Surrogate-model predictions

| Crystal | Method | Remark | Work of separation [J/m²] |
|---|---|---|---|
| α-W(100) on TiSi₂(010) [Fddd] | ML-predicted r2SCAN+rVV10 | - | 4.86 |
| SrPd₂(111) on Ti₂InN(0001) | ML-predicted r2SCAN+rVV10 | - | 2.72 |
| P4/nmm TaMoN(001) on Im-3m Fe(100) | ML-predicted r2SCAN+rVV10 | - | 2.46 |
| InGaAs₂(100) [zincblende (110)] on CsAu(110) | ML-predicted r2SCAN+rVV10 | - | 0.66 |
| Hf₂Si(101) on AgAlTe₂(101) | ML-predicted r2SCAN+rVV10 | this method failed a lab check: work of separation | 1.78 |
| CaCrO₄(100) on MgSiN₂(100) | ML-predicted r2SCAN+rVV10 | - | 1.19 |
| Pm-3m SrHg(111) on P63/mmc Co(0001) | ML-predicted r2SCAN+rVV10 | - | 2.09 |
| ZrRh₃(110) on Si₃Ge(112) [diamond structure (110)] | ML-predicted r2SCAN+rVV10 | this method failed a lab check: work of separation | 4.63 |
| Ga₂AsP(001) [zincblende (100)] on YNiSb(100) | ML-predicted r2SCAN+rVV10 | - | 1.53 |
| Hf₅Si₃(101̄1) on Bi(0001) | ML-predicted r2SCAN+rVV10 | - | 1.62 |
| Fmmm Rb2P3(111) on R3m MoS2(0001) | ML-predicted r2SCAN+rVV10 | - | 0.46 |
| SrO₂(001) on cubic BN(100) | ML-predicted r2SCAN+rVV10 | - | 3.55 |